Approximate values from a learned model for possibly hypothetical materials (not calculations)

- monoclinic MnSO3·3H2O: ML-r2SCAN+U hole effective mass mh* 19.9 m_e
- W with La in solid solution (500 K): ML-r²SCAN ΔG_seg (bulk → GB) -2.69 eV
- (151) orthorhombic intermetallic YNi5Ag4 surface (space group Cmmm): ML-r²SCAN work function φ 4.14 eV
- amorphous SiO2/HfO2 with a mixed-oxide dipole layer (50% Sr, 50% P): ML-r²SCAN (remark: a learned potential made the glass; this method failed a lab check; the HfO2 is largely crystalline) shift in threshold voltage -0.680 V
- tetragonal CdIn2SnN4 (cadmium indium tin nitride) (space group I-42m), neutral vacancy on the N sublattice, N-rich chemical potentials: ML-r²SCAN defect formation enthalpy ΔHf 0.45 eV
- rhombohedral Y2NiO (yttrium nickel oxide) (space group R-3m): ML-r²SCAN bare plasma frequency ωpl 3.41 eV
- IrAu gate on a-SiO2: ML-r²SCAN (remark: a learned potential made the glass; this method failed a lab check) effective work function 4.77 eV
- orthorhombic Pb3Hf2O7 (lead hafnium oxide) (space group Ccce), (010) surface: ML-r²SCAN surface energy σ 0.39 J m-2